| Compound | Space group | System | Method | Remark | Result |
|---|---|---|---|---|---|
| amorphous GeAsSbTe (atomic ratio Ge:As:Sb:Te = 28:7:11:54) | - | - | ML-r2SCAN with HSE06's shift | a learned potential made the glass; this method failed a lab check | predicted Tauc gap 0.52 eV |
| CsAlHfO4 | P31c | - | ML-HSE06 hybrid DFT | - | predicted band gap 5.93 eV |
| LaInO3/KTaO3, strained to LaYO3 (001) | - | - | an ML model of a dielectric-dependent hybrid+SOC | this method failed a lab check | hole barrier from the first layer into the second -0.06 eV |
| Ta2V3O12 | Pbcn | - | ML-r2SCAN meta-GGA | - | formation energy -2.79 eV per atom |
| VWReB6 | R-3m | (0001) surface | ML-RPBE | - | adsorption energy of O by RPBE -0.50 eV |
| Sb2S3 | P-1 | (130) surface plane, from the bulk band edges | ML-HSE06 hybrid DFT | - | ionization energy 6.09 eV |
| Cu4TiSe4 | I-42m | (102) surface, from the bulk band edges | ML-HSE06 hybrid DFT | - | ionization energy 5.68 eV |
| CdSrMnTe3 | Pnma | - | ML-r2SCAN+rVV10 | - | electron effective mass 0.79 electron masses |
| Sc6AlIn2Ga | P21/m | - | ML-r2SCAN meta-GGA | - | bulk modulus 72 GPa |
| monolayer GaSe on TiN(100) | - | - | ML-r2SCAN+rVV10 | - | unrelaxed work of separation 0.59 J/m² |
| LaH2/Ga2AsSb(001) interface | - | - | ML-r2SCAN with HSE06 band edges | this method failed a lab check | electron barrier -0.18 eV |
| TlBC4N4 | I41/a | - | ML-r2SCAN+rVV10 | - | predicted band gap 5.52 eV |